# Learned estimates of DFT results for materials that may not exist

With ML-r2SCAN meta-GGA, we obtain for amorphous Si25.7Ta5Mg2.7O66.6 (remark: a learned potential made the glass) a formation energy of -2.91 eV/atom.
Calculations on amorphous GaGeTe (atomic ratio Ga:Ge:Te = 9:13:78) with ML-r²SCAN+D3 (remark: a learned potential made the glass) yield a formation energy of 0.01 eV/atom.
With ML-r2SCAN meta-GGA, we obtain for amorphous Si24.6Sc8.5Sr2.5O64.4 (remark: a learned potential made the glass) a formation energy of -3.12 eV/atom.
With ML-r²SCAN+D3, we obtain for amorphous AsTe (atomic ratio As:Te = 12:88) (remark: a learned potential made the glass) a formation energy of 0.12 eV/atom.
With ML-r²SCAN+D3, we obtain for amorphous GeSiS (atomic ratio Ge:Si:S = 7:52:41) (remark: a learned potential made the glass) a formation energy of -0.34 eV/atom.
Calculations on amorphous Si24Sr8.8Ti7.2O37.8N22.2 with ML-r2SCAN meta-GGA (remark: a learned potential made the glass) yield a formation energy of -2.34 eV/atom.
With ML-r²SCAN+D3, we obtain for amorphous Si37S45Te18 (remark: a learned potential made the glass) a formation energy of -0.41 eV/atom.
With ML-r2SCAN meta-GGA, we obtain for amorphous Si31.03Sr2.76Mg0.69O65.52 (remark: a learned potential made the glass) a formation energy of -2.95 eV/atom.